ML-r2SCAN+rVV10 gives Ga(010) on top of Nb-terminated 211 MAX-type Nb₂AlC(0001) (remark: this method failed a lab check) a separation work of 3.70 J/m^2.

ML-r2SCAN+rVV10 gives V(110) on top of ilmenite-type MgTiO₃(0001) (remark: this method failed a lab check) a separation work of 2.21 J/m^2.

ML-r2SCAN+rVV10 predicts that Ni(111) on WC-ended W2C(110) (ζ-Fe2N structure) (remark: this method failed a lab check) has a separation work of 4.41 J/m^2.

ML-r2SCAN+rVV10 predicts that CuAu(101) on HfO2(001) (tetragonal zirconia structure) (remark: this method failed a lab check) has a separation work of 0.78 J/m^2.

ML-r2SCAN+rVV10 predicts that Pd(111) on top of wurtzite-type AlN(101̄0) (remark: this method failed a lab check) has a separation work of 2.64 J/m^2.

ML-r2SCAN+rVV10 predicts that Ga(010) on top of cubic perovskite-type SrVO₃(110) (remark: this method failed a lab check) has a separation work of 0.95 J/m^2.

ML-r2SCAN+rVV10 predicts that Ta(110) on top of fluorite-type SrF₂(110) (remark: this method failed a lab check) has a separation work of 0.72 J/m^2.

ML-r2SCAN+rVV10 predicts that CuAu(101) on WO3(010) (monoclinic tungsten trioxide structure) (remark: this method failed a lab check) has a separation work of 0.57 J/m^2.

ML-r2SCAN+rVV10 predicts that Al(111) on top of rock salt-type LiF(001) (remark: this method failed a lab check) has a separation work of 0.19 J/m^2.

ML-r2SCAN+rVV10 predicts that W(110) on top of ζ-Fe2N-type W₂C(101) (remark: this method failed a lab check) has a separation work of 5.05 J/m^2.

ML-r2SCAN+rVV10 gives CuAu(101) on top of rock salt-type LiF(110) (remark: this method failed a lab check) a separation work of 0.52 J/m^2.

ML-r2SCAN+rVV10 predicts that Rh(001) on top of rhombohedral perovskite-type LaAlO₃(101̄4) (remark: this method failed a lab check) has a separation work of 1.72 J/m^2.

ML-r2SCAN+rVV10 gives Ni(111) on top of M′-fergusonite-type YTaO₄(1̄11) (remark: this method failed a lab check) a separation work of 1.22 J/m^2.

ML-r2SCAN+rVV10 gives Na(110) on ZrSiO4(100) (zircon structure) (remark: this method failed a lab check) a separation work of 0.70 J/m^2.

ML-r2SCAN+rVV10 predicts that V(110) on top of Ca-terminated orthorhombic perovskite-type CaTiO₃(010) (remark: this method failed a lab check) has a separation work of 1.78 J/m^2.

ML-r2SCAN+rVV10 predicts that Cd(0001) on SrO(110) (rock salt structure) (remark: this method failed a lab check) has a separation work of 1.15 J/m^2.